Machine-learning estimates, not calculations

alpha-Al2O3 (R-3c), Ge_Al-S_O complex | ML-HSE06 | fixed-charge binding energy (q = +5): -1.44 eV
wurtzite BeO, one Sr atom in place of a host Be atom adjacent to substitutional Si on the Be site | ML-predicted HSE06 | energy gain upon Si_Be(+2) + Sr_Be(0) → Si_Be–Sr_Be(+2): 0.21 eV
SrTiO3 (I4/mcm), Se on interstitial sites in the +2 charge state, tetragonal | estimated r2SCAN | migration enthalpy: 1.12 eV
alpha-quartz SiO2 (P3221), Si at an interstitial site as a nearest neighbour of the Si-on-O substitution | ML-estimated HSE06 | neutral complex dissociation energy: 5.72 eV
3C-SiC (F-43m), C_i-Ni_i complex | ML-predicted HSE06 (remark: shallow levels aren't counted) | location of ε(+1/0) above the valence band edge: 1.14 eV
cubic diamond (C), single Li interstitial directly beside a vacant C site | estimated HSE06 | binding energy (positive if they attract) (between neutral defects): 7.14 eV
m-HfO2, Sn at a site normally held by Hf adjacent to the Br_O substitutional defect | ML-HSE06 (remark: shallow levels aren't counted) | +1/-1 ionization level above the VBM: 4.23 eV
silicon, 1NN complex of one Mn atom in an interstitial position with P occupying one Si site | ML-estimated HSE06 | neutral complex dissociation energy: 0.38 eV
bixbyite Y2O3, 1NN complex of P at a site normally held by Y with Ni at an interstitial site | estimated HSE06 (remark: shallow levels aren't counted) | energy of the -3/-4 transition below the conduction band bottom: 0.19 eV
bixbyite Sc2O3, S_O bound to a nearest-neighbour O vacancy carrying total charge 0 | ML-predicted r2SCAN | energy barrier for diffusion (excluding formation): 3.05 eV
monoclinic ZrO2, one F atom in place of a host O atom as a nearest neighbour of one Re atom in place of a host Zr atom | ML-estimated HSE06 | binding energy for F_O(+1) + Re_Zr(+3) → F_O–Re_Zr(+4): -0.63 eV
AlN (P63mc), interstitial Ta diffusion, wurtzite, charge 0 | surrogate r2SCAN | kinetic barrier to long-range diffusion: 1.6 eV